Estimates, from a fitted model

compound | ML-estimated formation energy [eV/atom]
KNiTa$_2$ = 0.07
Na$_3$VO$_4$ = -2.31
Fe6GdSn6 = -0.17
PrRhSe$_3$ = -1.28
RbYF$_4$ = -3.99
CuAs0.25V0.75O5.5H4 = -1.33
GdPd2 = -0.86
CsNbCl$_4$O$_4$ = -1.54
Ta$_{0.88}$Sc$_{0.12}$Al$_3$ = -0.32
Cs$_4$CdBr$_6$ = -1.86
Ho2Fe2O7 = -2.69
CdC$_2$ = 0.65
cubic HfCu (#221) = -0.18
Mo$_{1.68}$Pt$_{2.32}$ = -0.29
Sr$_3$O$_4$ = -2.72
Mn$_3$As = -0.24
Li6OCl4 = -2.09
Se$_8$Si$_3$Ti = -0.68
Cs5InPd4F16 = -2.35
TlNaTe$_2$ = -0.52
Ca2As2O7 = -2.37
AlBrO = -2.54
orthorhombic KAlH$_2$CO$_5$ (#74) = -2.06
Sm$_3$Mg$_3$Bi$_8$ = -0.65
Na$_2$MoS$_4$ = -0.91
SeFI = -0.66
Ag$_3$Se$_3$P = -0.15
AlSeF = -2.19
Na$_9$Fe$_3$SeS$_{11}$ = -0.98
PtSe = -0.32
Ca₃GdBr₉ = -2.27
Pt$_4$S = -0.03